Surrogate-model predictions

- anatase titania, interstitial In (In_{i}) diffusion, +1 charge state: surrogate DFT-HSE06 migration barrier 0.94 eV
- rhombohedral lithium metatantalate, interstitial Si (Si_{i}) diffusion, +2 charge state: ML-predicted DFT-r2SCAN migration barrier 1.48 eV
- hexagonal lanthanum(III) oxide, interstitial Si (Si_{i}) diffusion, +2 charge state: ML-estimated DFT-r2SCAN migration barrier 1.54 eV
- SiGe (F-43m), Sr migration by the interstitial mechanism, ordered zinc-blende, charge +2: ML-estimated DFT-r2SCAN migration barrier 1.6 eV